Calculated results with some random noise added

gallium nitride, Si–Li complex (Si(Ga)–Li(Ga)); approximate HSE; ε(1+/0) − E_v: 0.34 eV
gallium phosphide, Te–Cd complex (Te(P)–Cd(Ga)); approximate HSE; binding energy of the complex (positive means attraction) for Fermi energy at mid-gap: 0.8 eV
disilicon dinitride oxide (Cmc2_1, No. 36), C–B complex (C(N)–B(Si)); approximate HSE (remark: B_Si–C_N can rearrange into a lower defect); ε(1−/2−) − E_v: 3.98 eV
gallium arsenide, Cu–C complex (Cu(Ga)–C(As)); approximate HSE; binding energy of the complex (positive means attraction) for (C(As)-Cu(Ga))[2−] from C(As)[1−] + Cu(Ga)[1−]: -0.57 eV
4H-silicon carbide (P6_3mc, No. 186), S–Be complex (S(C)–Be(Si)); approximate HSE; binding energy of the complex (positive means attraction) for neutral pair from neutral constituents: 6.66 eV
copper, diffusion of Cu-site Nb via Cu vacancies; approximate r²SCAN; 3D migration barrier: 0.21 eV
m-zirconia, Ti–Si complex (Ti(Zr)–Si(Zr)); approximate HSE (remark: the host may rearrange around Si_Zr–Ti_Zr(+2); the host may rearrange around Si_Zr–Ti_Zr(+3)); ε(3+/2+) − E_v: -0.26 eV
silicon, Li–Au complex (Li(i)–Au(Si)); approximate HSE; binding energy of the complex (positive means attraction) for (Au(Si)-Li(i))[1−] from Au(Si)[1−] + Li(i)[1+] + e⁻: 1.27 eV
cubic boron arsenide (F-43m, No. 216), vacancy–Be complex (V(B)–Be(B)); approximate HSE; binding energy of the complex (positive means attraction) for (Be(B)-V(B))[2−] from Be(B)[1−] + V(B)[1−]: -0.09 eV
bixbyite yttrium oxide, N–Al complex (N(O)–Al(Y)); approximate HSE; binding energy of the complex (positive means attraction) for (Al(Y)-N(O))[4+] from Al(Y)[0] + N(O)[4+]: 2.49 eV
monoclinic HfO2 (P21/c), C on O's site next to C on O's site; approximate HSE (remark: a level of C_O–C_O may be missing); binding energy of the complex (positive means attraction) for (C(O)-C(O))[1−] from C(O)[2−] + C(O)[1+]: 4.17 eV
α-quartz silica, P–F complex (P(Si)–F(O)); approximate HSE (remark: F_O–P_Si(+2) may not be converged); binding energy of the complex (positive means attraction) for Fermi energy at the valence band edge: -0.94 eV
magnesium oxide, Na–Na complex (Na(Mg)–Na(Mg)); approximate HSE; binding energy of the complex (positive means attraction) for (Na(Mg)-Na(Mg))[2−] from Na(Mg)[1−] + Na(Mg)[1−]: -0.65 eV
ordered Hf0.5Zr0.5O2 (Pc, No. 7), W–La complex (W(Hf)–La(Zr)), chemically ordered alloy; approximate HSE; binding energy of the complex (positive means attraction) for neutral pair from neutral constituents: 3.33 eV
HfSiO4 (I41/amd), vacancy of O next to interstitial H; approximate HSE (remark: the atom fills the vacancy); binding energy of the complex (positive means attraction) for (V(O)-H(i))[1+] from V(O)[0] + H(i)[1+]: 2.03 eV
alpha-alumina, vacancy–Ca complex (V(Al)–Ca(Al)); approximate HSE (remark: Ca_Al–v_Al can rearrange into a lower defect); ε(2−/3−) − E_v: 2.89 eV
rhombohedral LaAlO3 (R-3c), Si on Al's site next to a vacancy of Al; approximate HSE (remark: the host may rearrange around Si_Al–v_Al(+2); the host may rearrange around v_Al(+2); a lower state of v_Al(+2) may be missing); binding energy of the complex (positive means attraction) for Fermi energy at the valence band edge: -0.11 eV
ZnSe (F-43m), Li migration by the interstitial mechanism, zinc-blende, charge +1; approximate r²SCAN; 3D migration barrier: 0.85 eV
aluminum nitride, Li–C complex (Li(Al)–C(N)); approximate HSE (remark: C_N–Li_Al(+3) can rearrange into a lower defect; C_N–Li_Al can rearrange into a lower defect); binding energy of the complex (positive means attraction) for (C(N)-Li(Al))[3+] from C(N)[1+] + Li(Al)[1+] + h⁺: 5.73 eV
IGZO (P2/m, No. 10), F–Li complex (F(i)–Li(Zn)), chemically ordered alloy; approximate HSE (remark: Li_Zn–F_i can rearrange into a lower defect; F_i can rearrange into a lower defect); binding energy of the complex (positive means attraction) for (Li(Zn)-F(i))[2−] from Li(Zn)[1−] + F(i)[1−]: -0.04 eV
bulk 2H-tungsten diselenide (P6_3/mmc, No. 194), B(i) migration, singly positive; approximate r²SCAN; 2D migration barrier in the (0 0 1) plane: 1.06 eV
tetragonal tin monoxide, interstitial H (H(i)); approximate HSE (remark: at or just beyond a band edge in HSE06); ε(1+/1−) − E_v: 0.4 eV
zirconium silicate (I4_1/amd, No. 141), N–Al complex (N(O)–Al(Si)); approximate HSE (remark: Al_Si–N_O(+4) has rearranged away from the named sites; N_O(+5) can rearrange into a lower defect; N_O(+5) may not be converged; the host may rearrange around N_O(+5)); binding energy of the complex (positive means attraction) for (Al(Si)-N(O))[4+] from Al(Si)[1−] + N(O)[5+]: 4.29 eV
ZnS (F-43m), N migration by the vacancy mechanism, zinc-blende, on S's site, paired with a vacancy of S, charge -1; approximate HSE (remark: The lowest form's or the saddle's largest moves, in the smaller cell and then in HSE06, add up to over 0.8 Å, so HSE06's value is less sure); 3D migration barrier: 3.24 eV